YBi$_{3}$As$_{4}$O$_{16}$ in I2$_{1}$3
functional: ML-HSE06
predicted E$_{gap}$: 5.1 eV